Surrogate-model predictions

With surrogate HSE06, we obtain for a nearest-neighbor pair of substitutional La on the Al sublattice and Ga in place of one Al atom in α-Al2O3 a binding energy (positive if they attract) (between neutral defects) of 0.1 eV.
With surrogate HSE06, we obtain for a complex of Se in place of one O atom and interstitial C in monoclinic Ga2O3 a fixed-charge binding energy for Se_O(+2) + C_i(+2) → Se_O–C_i(+4) of -0.82 eV.
With estimated HSE06, we obtain for substitutional Re on the Ga site adjacent to substitutional Ti on the Ga site in alpha-GaN a stabilization energy of the pair in Re_Ga(+2) + Ti_Ga(+1) → Re_Ga–Ti_Ga(+3) of -0.81 eV.
Calculations on cadmium on the hafnium site next to a missing hafnium atom in monoclinic HfO2 with estimated HSE06 yield a defect-pair binding energy for Cd_Hf(-2) + v_Hf(-1) → Cd_Hf–v_Hf(-3) of 0.17 eV.